Within ML-r2SCAN+rVV10, NdAlBi2 in I4/mcm is found to have a rigidity modulus of 32.2 GPa.
Ba3Ge3Al2 in Cmcm was studied in ML-r2SCAN, where its estimated energy band gap equals 0.00 eV.